ML estimates for known or invented materials (not calculations):

ML-HSE06 run on Cd4Te3Se (space group R3m), interstitial H (remark: further charges may be stable) finished: transition level above valence band (0/-1) = 1.19 eV